Estimated by a model fitted to DFT

crystal & method & remark & work of separation W_sep [J/m²] \\
\hline
hexagonal MgB2(10-11) on a hexagonal Li3As(10-10) substrate & surrogate r²SCAN+rVV10 & this method failed a lab check: work of separation & 1.15 \\
orthorhombic HfSi2(010) on a cubic Pd(100) substrate & surrogate r²SCAN+rVV10 & - & 4.71 \\
Y(0001)/rutile-structured GeO2(100) stack & surrogate r²SCAN+rVV10 & this method failed a lab check: a work of adhesion's change between two substrates & 4.52 \\
P63/mmc TaS2(0001) on P-43m Cu3TaTe4(110) & surrogate r²SCAN+rVV10 & this method failed a lab check: work of separation & 0.5 \\
cubic TmIn3(111) on a cubic C(111) substrate & surrogate r²SCAN+rVV10 & this method failed a lab check: work of separation & 3.95 \\
tetragonal CoPt(100) on an orthorhombic WTe2(001) substrate & surrogate r²SCAN+rVV10 & - & 1.37 \\
Fm-3m Rh(111) on Fm-3m Na2Se(111) & surrogate r²SCAN+rVV10 & this method failed a lab check: work of separation & 0.84 \\
trigonal Te(10-10) on a trigonal Mg3Nb6O11(11-20) substrate & surrogate r²SCAN+rVV10 & - & 1.46 \\
cubic Co(100) on a hexagonal PdTe(0001) substrate & surrogate r²SCAN+rVV10 & - & 2.65 \\
tetragonal CuInS2(101) on a rhombohedral RbLuO2(10-14) substrate & surrogate r²SCAN+rVV10 & - & 0.59 \\
rhombohedral MnTiO3(01-12) on a cubic BaF2(110) substrate & surrogate r²SCAN+rVV10 & - & 0.82 \\
I41md TaAs(101) on Pnma ThSe2(100) & surrogate r²SCAN+rVV10 & this method failed a lab check: work of separation & 1.5 \\
hexagonal Hf5Al3N(10-10) on a cubic InSb(110) substrate & surrogate r²SCAN+rVV10 & this method failed a lab check: work of separation & 1.77 \\
tetragonal CaGeN2(001) on a cubic Mg2Si(111) substrate & surrogate r²SCAN+rVV10 & - & 1.48 \\
R-3c LaAlO3(11-20) on Pm-3m K3AuO(110) & surrogate r²SCAN+rVV10 & - & 0.65 \\
orthorhombic AgCu2PS4(010) on a rhombohedral NaScO2(0001) substrate & surrogate r²SCAN+rVV10 & - & 0.43 \\
P63/mmc Zn(0001) on Pm-3m SrTl(111) & surrogate r²SCAN+rVV10 & - & 1.23 \\
cubic ScAl3(110) on a tetragonal HfO2(100) substrate & surrogate r²SCAN+rVV10 & this method failed a lab check: work of separation & 1.6 \\
Y(0001)/HfN(110) stack & surrogate r²SCAN+rVV10 & this method has passed no lab check, and failed one on pairs that react & 3.56 \\
Pnma PdGe(011) on P63/mmc Ru(10-10) & surrogate r²SCAN+rVV10 & - & 3.42 \\
Pm-3m LiTl(110) on P6/mmm YB2(10-11) & surrogate r²SCAN+rVV10 & - & 1.82 \\
tetragonal ZnP2(001) on an orthorhombic ZrO2(100) substrate & surrogate r²SCAN+rVV10 & - & 0.93 \\
P-4m2 Ga2AsP(100) [zincblende (110)] on F-43m CdTe(110) & surrogate r²SCAN+rVV10 & - & 0.4 \\
R-3c Cr2O3(10-11) on P-31m BaSb2O6(10-11) & surrogate r²SCAN+rVV10 & - & 1.14 \\
cubic Mo(110) on a tetragonal TlAlF4(001) substrate & surrogate r²SCAN+rVV10 & this method failed a lab check: work of separation & 0.38 \\
Pm-3n Nb3Ge(100) on Im-3m Cs(110) & surrogate r²SCAN+rVV10 & - & 0.94 \\
Fm-3m CoSi2(110) on R-3m Sb2Te3(0001) & surrogate r²SCAN+rVV10 & this method failed a lab check: work of separation & 0.94 \\
orthorhombic PtGe2(110) on an orthorhombic TiB(001) substrate & surrogate r²SCAN+rVV10 & - & 3.2 \\
hexagonal HfB2(10-11) on a hexagonal MoTe2(0001) substrate & surrogate r²SCAN+rVV10 & this method failed a lab check: work of separation & 0.73 \\
tetragonal FeNi(100) on a cubic SrO(100) substrate & surrogate r²SCAN+rVV10 & this method failed a lab check: work of separation & 1.58 \\
hexagonal Re(0001) on a cubic K2PtCl6(100) substrate & surrogate r²SCAN+rVV10 & this method failed a lab check: work of separation & 0.47 \\
cubic PdGa(111) on a hexagonal InN(10-10) substrate & surrogate r²SCAN+rVV10 & this method failed a lab check: work of separation & 2.48 \\